ML-HSE06 predicts that MgBa6Ge7Te14 (P21/c) has an estimated band gap Eg of 1.68 eV. ML-HSE06 gives TlAgMgCdSe4 (I-4, tetragonal) an estimated band gap Eg of 1.03 eV. ML-HSE06 predicts that Y2SnTe4 (yttrium tin telluride) (Pnma, orthorhombic) has an estimated band gap Eg of 1.39 eV. ML-HSE06 predicts that BiCuNiSe3 (P212121) has an estimated band gap Eg of 0.98 eV.